## omega-hafnium metal, dilute Sn solute
ML-DFT-r2SCAN results
enthalpy of solution from the pure element: -0.7 eV

## Si [I41/amd], dilute Zr solute
ML-DFT-r2SCAN results
enthalpy of solution from the pure element: 0.0 eV